ML-r2SCAN predicts that a largely disordered Ti3Ru gate on ZrO2 (remark: a learned potential made the glass; this method failed a lab check) has an effective metal work function of 3.6 eV.

ML-r2SCAN+rVV10 predicts that non-crystalline silicon hafnium tantalum oxide (Hf/(Si+Hf+Ta) = 0.17, Ta/(Si+Hf+Ta) = 0.11) (remark: a learned potential made the glass) has a density (d) of 3.8 g cm⁻³.